Estimated by a model fitted to DFT

We ran surrogate r2SCAN+rVV10 on a Nb5Se4(110) (I4/m)/SrO2(001) (I4/mmm) junction (remark: this method failed a lab check: work of separation) and found that its ideal work of separation is 2.23 J/m².

When P42/mnm MgF2(110) on R-3m UO2F2(0001) is calculated with surrogate r2SCAN+rVV10, the ideal work of separation is 0.29 J/m².

When a Cu(111) (Fm-3m)/HfGeO4(103) (I41/a) junction is calculated with surrogate r2SCAN+rVV10 (remark: this method failed a lab check: work of separation), the ideal work of separation is 1.43 J/m².

We ran surrogate r2SCAN+rVV10 on a Fe(110) (Im-3m)/Ni2B(110) (I4/mcm) junction and found that its ideal work of separation is 4.41 J/m².